Machine-learning estimates, not calculations

crystal  functional  work of separation [J/m²]
Pm-3m YB6(111) on P63/mmc Pt2B(10-10)  surrogate r2SCAN+rVV10  2.61